Predictions of a model fitted to DFT for possibly hypothetical materials (not simulated directly).

- orthorhombic AgGa3Pt4Ru9Ta6 (space group Cmcm, #63): ML-r2SCAN shear modulus 104 GPa
- cubic IrPS (space group P2_13, #198), F_S defect: ML-DD-RSH-CAM (remark: further charges may be stable) ε(+1/0) − E_v 1.9 eV
- bilayer InTeI: ML-r2SCAN+rVV10 (remark: this method failed a lab check) W_sep 0.20 J m⁻²
- BaSi/InGaP2(110) stack: ML-r2SCAN interface energy -0.5 J m⁻²
- orthorhombic As7ClNaO32Sc7 (space group Fmm2, #42), (0 1 0) face: ML-r2SCAN surface formation energy 0.6 J m⁻²
- cubic AuLi2Zn (space group F-43m, #216), (1 1 0) face: ML-r2SCAN E_vac − E_F 3.8 eV
- trigonal F2SeSr2 (space group P-3m1, #164): ML-HSE06 predicted band gap E_g 4.0 eV
- Mo(110)/MgO(110) (rock salt type): ML-r2SCAN+rVV10 with HSE06 band edges electron barrier height 2.6 eV
- trigonal CuLuS2 (space group P3m1, #156): ML-r2SCAN (remark: without LO-TO splitting) highest Γ-point phonon frequency 343 1/cm
- tetragonal Al3MnSb4Sr2 (space group P-4m2, #115): ML-r2SCAN plasma frequency 4.4 eV
- a-SiO2/a-HfO2 heterostructure with a ternary oxide interlayer of 75 cation% Ge and 25 cation% Sm: ML-r2SCAN (remark: a learned potential made the glass; this method failed a lab check; the HfO2 is largely crystalline) V_th shift -0.17 V
- monoclinic MgO8Zn7 (space group Cm, #8), In_Zn defect: ML-r2SCAN with HSE06 band edges (remark: further charges may be stable) ε(+1/0) − E_v 2.8 eV
- a-HfSiO4 covered by crystalline V3HfC4, with 7 O/nm² at the interface: ML-r2SCAN (remark: a learned potential made the glass) ideal work of separation with unrelaxed surfaces 1.8 J m⁻²
- monoclinic ClO3TmZr (space group C2/m, #12): ML-r2SCAN hole effective mass m_h* 3 m_e
- chalcopyrite AlCuTe2, V_Te defect: ML-HSE06 (remark: further charges may be stable) ε(0/−1) − E_v 1.1 eV
- trigonal Co3Fe2Mn (space group P-3m1, #164), (0001) face: ML-r2SCAN surface formation energy 2.9 J m⁻²
- tetragonal Al3Mg (space group I4/mmm, #139), Al and Mg on each other's sites, charge: 0: ML-r2SCAN formation energy of a pair of neighbouring anti-site defects 0.3 eV
- Cu(Fe) alloy at 500 K: ML-r2SCAN ΔG_seg (bulk → GB) -0.1 eV
- orthorhombic Al4In2Te9 (space group Immm, #71): ML-r2SCAN predicted band gap E_g 0.9 eV
- tetragonal P2PrRe4Rh4Sb2Y (space group P4mm, #99): ML-r2SCAN bulk resistivity at room temperature 51 micro-ohm cm
- AlSb/In0.8125Al0.1875As heterojunction (substrate: InAs(110)): ML-HSE06 with spin–orbit coupling (remark: this method failed a lab check) barrier height for electrons going from the first layer to the second layer -1.2 eV
- monoclinic K6O9PbSeZn3 (space group P2_1/c, #14): ML-HSE06 predicted band gap E_g 3.1 eV
- WRh3/GaN(0001) stack: ML-r2SCAN interface energy 1.5 J m⁻²
- monoclinic Ga3PdZr2 (space group P2_1/c, #14): ML-r2SCAN plasma frequency 2.7 eV